Estimates from a network trained on simulations for real and hypothetical materials (not first-principles results)

We ran ML-r²SCAN+rVV10 on ordered Ba0.5Ca0.5Te (Fd-3m, #227) and found that its bulk modulus B0 is 35.6 GPa. When In/Pd site exchange in In4PdSm (Cmcm, #63) (charge: 0) is calculated with ML-DFT-r2SCAN, the close anti-site pair energy is 1.20 eV. When InCd3Sr4B25O46 (P21/c, #14) is calculated with ML-DFT-r2SCAN (remark: without LO-TO splitting), the maximum zone-center phonon frequency (no LO-TO splitting) is 1554 cm^-1. When Li2PdSb (F-43m) is calculated with ML-DFT-r2SCAN, the plasma frequency is 6.18 eV. When As on P's site in GaP (P-43m) is calculated with an ML model of the study of a defect (r²SCAN, against HSE06's band edges) (remark: further charges may be stable), the ΔEf of the defect at midgap under optimal growth conditions for its formation is 0.07 eV. We ran ML-HSE06 with spin–orbit coupling on Al0.9375Ga0.0625As0.75P0.25/AlAs0.1875P0.8125 on Si0.5Ge0.5(110) (remark: this method failed a lab check) and found that its VBO (first layer relative to the second layer) is 0.34 eV. We ran ML-r²SCAN+rVV10 on HfSr4S6 (R-3c, #167) and found that its hole effective mass is 1.40 m_e. We ran ML-r²SCAN+rVV10 on the Bi(0001)/single-layer ZrS2 junction and found that its unrelaxed work of adhesion is 0.35 J/m².